Machine-learning estimates, not calculations

C49 ZrSi₂(010)/tetragonal Nb₅Te₄(110) was studied in ML-r2SCAN+rVV10, where its separation work equals 1.86 J m⁻².

c-BN(100)/orthorhombic GeS(001) was studied in ML-r2SCAN+rVV10, where its separation work equals 1.97 J m⁻².